Machine-learning estimates, not calculations

Compound & Functional & Remark & Work of separation [J/m²] \\
\hline
SrMg(100) [Pm$\bar{3}$m] on a RbH(110) [Fm$\bar{3}$m] substrate & ML-predicted r2SCAN+rVV10 & this method failed a lab check: work of separation & 0.71 \\
MnPd(110) [P4/mmm] on a Ba$_{2}$ZrO$_{4}$(001) [I4/mmm] substrate & ML-predicted r2SCAN+rVV10 & this method failed a lab check: work of separation & 1.03 \\
MoO$_{2}$(001) [P4$_{2}$/mnm] on a Ge(111) [Fd$\bar{3}$m] substrate & ML-predicted r2SCAN+rVV10 & this method failed a lab check: work of separation & 1.42 \\
P63/mmc Ru(10-11) on I41/amd YPO4(110) & ML-predicted r2SCAN+rVV10 & this method failed a lab check: work of separation & 1.03 \\
Ru(10$\bar{1}$0) [P6$_{3}$/mmc] on a Po(100) [Pm$\bar{3}$m] substrate & ML-predicted r2SCAN+rVV10 & - & 2.57 \\
SiS$_{2}$(110) [Ibam] on a RuAl$_{2}$(111) [Fddd] substrate & ML-predicted r2SCAN+rVV10 & - & 0.34 \\
Fm-3m HfN(100) on P42/mmc PtS(001) & ML-predicted r2SCAN+rVV10 & this method failed a lab check: work of separation & 2.14 \\
TiC(100) [Fm$\bar{3}$m] on a NdRhO$_{3}$(011) [Pnma] substrate & ML-predicted r2SCAN+rVV10 & this method failed a lab check: work of separation & 2.47 \\